ML estimates for possibly hypothetical materials (not calculations)

Tl6Sc5 (P4/mmm, tetragonal)
functional: ML-r2SCAN
incompressibility: 66 GPa

Pd3Ni3TiCa (R3, rhombohedral)
functional: ML-r2SCAN
incompressibility: 141 GPa